an ML model of a dielectric-dependent hybrid with spin–orbit coupling predicts that BiInO₃/CaGeO₃ grown on YGaO₃(001) (remark: this method failed a lab check) has a valence-band offset (BiInO₃ minus CaGeO₃) of 1.3 eV.
ML-DFT-r2SCAN gives non-crystalline aluminum magnesium titanium oxide (Mg/(Al+Mg+Ti) = 0.38, Ti/(Al+Mg+Ti) = 0.19) (remark: a learned potential made the glass) an estimated bandgap energy with band tails included of 3.4 eV.
ML-DFT-r2SCAN gives hexagonal lithium phosphide (Li₃P) (P6₃/mmc, #194) an optical dielectric constant calculated with r2SCAN of 6.2.
ML-r2SCAN+rVV10 predicts that amorphous B68Nb32 at 2.714 g/cm³ (remark: a learned potential made the glass) has an elastic modulus of 375 GPa.
ML-r2SCAN+rVV10 gives non-crystalline hafnium aluminum titanium oxide (Al/(Hf+Al+Ti) = 0.34, Ti/(Hf+Al+Ti) = 0.06) (remark: a learned potential made the glass) an energy of formation ΔE_f of -3.6 eV atom⁻¹.
ML-r2SCAN+rVV10 predicts that non-crystalline lanthanum silicon boron oxide (Si/(La+Si+B) = 0.21, B/(La+Si+B) = 0.21) (remark: a learned potential made the glass) has an elastic modulus of 75 GPa.
ML-DFT-r2SCAN gives the (0001) surface of Mg12RhZn6 (R-3) a surface energy of 0.8 J m⁻².
ML-r2SCAN+rVV10 with HSE06 band edges predicts that Cd vacancy in Ag2CdSiTe2Se2 (C2) (remark: further charges may be stable) has a (-1/0) thermodynamic transition level above the valence band edge of 0.1 eV.
ML-r2SCAN+rVV10 gives the (0 1 0) surface of monoclinic O5 Si1 Sm2 (P2₁/c, #14) a surface energy of 1.2 J m⁻².
ML-DFT-HSE06 predicts that Zr substituting for La (ZrLa) in tetragonal I1 La3 O4 (P4/mmm, #123) (remark: further charges may be stable) has a (-1/0) thermodynamic transition level above the valence band edge of 4.5 eV.
ML-DFT-r2SCAN gives rhombohedral iron orthosilicate (Fe₂SiO₄) (R3m, #160) a static relative permittivity of 11.
ML-DFT-r2SCAN predicts that the (3 3 1) surface of cubic Au1 Ti1 Tm1 (F4̄3m, #216) has a surface energy of 1.5 J m⁻².